Surrogate-model predictions

ML-predicted r2SCAN+rVV10 gives hexagonal Nb2AlC(0001) on cubic ThN(100) a separation work of 2.79 J m⁻². ML-predicted r2SCAN+rVV10 predicts that orthorhombic NiGe(101) on hexagonal C(0001) has a separation work of 0.39 J m⁻². ML-predicted r2SCAN+rVV10 predicts that orthorhombic YSi(010) on orthorhombic Mo2C(101) has a separation work of 2.58 J m⁻². ML-predicted r2SCAN+rVV10 predicts that rhombohedral Ti2O3(01-12) on hexagonal TiB2(0001) has a separation work of 3.34 J m⁻². ML-predicted r2SCAN+rVV10 predicts that Zn(0001) deposited on PtSi(210) (remark: this method has passed no lab check, and failed one on pairs that react) has an ideal work of separation (W_sep) of 1.72 J m⁻². ML-predicted r2SCAN+rVV10 predicts that A15 Nb3Te(100) on hexagonal YB2(11-20) has a separation work of 3.29 J m⁻². ML-predicted r2SCAN+rVV10 predicts that cubic TaC(100) on cubic Mo3Ga(100) has a separation work of 2.96 J m⁻². ML-predicted r2SCAN+rVV10 predicts that rhombohedral LiPb(11-20) on wolframite InNbO4(010) (remark: this method failed a lab check: work of separation) has a separation work of 1.2 J m⁻². ML-predicted r2SCAN+rVV10 predicts that cubic SrS(100) on post-perovskite CaPtO3(011) has a separation work of 1.2 J m⁻². ML-predicted r2SCAN+rVV10 predicts that Cu(111) deposited on Ta2B(101) (remark: this method has passed no lab check, and failed one on pairs that react) has an ideal work of separation (W_sep) of 3.91 J m⁻². ML-predicted r2SCAN+rVV10 predicts that orthorhombic FeAl6(100) on B2 TiRe(110) has a separation work of 4.07 J m⁻². ML-predicted r2SCAN+rVV10 predicts that cubic ScB12(111) on L12 VIr3(111) has a separation work of 6.1 J m⁻².